Surrogate-model predictions

crystal; case; theory; remark; result
corundum (Al2O3); nearest-neighbor pair of substitutional Lu on the Al sublattice and substitutional Hf on the Al sublattice; surrogate HSE06; -; complex binding energy, Hf_Al(-2) + Lu_Al(0) → Hf_Al–Lu_Al(-2) 0.97 eV
wurtzite AlN; missing Al atom beside a Sr_Al substitution; estimated HSE06; shallow levels aren't counted; -1/-2 level relative to the VBM 2.65 eV
GaN; mobile interstitial S in charge state +2, wurtzite; ML-r2SCAN; -; long-range migration barrier 1.3 eV
4H-SiC; Be_C-S_Si pair; surrogate HSE06; -; pair binding energy (Be_C(-2) + S_Si(+2) → Be_C–S_Si(0)) 3.69 eV